Values estimated by a neural network for real and hypothetical materials (not calculations)

[ML-DFT (r2SCAN)] Sc6MoO12 (space group R-3): predicted ∂E_g/∂(ln V) = 0.21 eV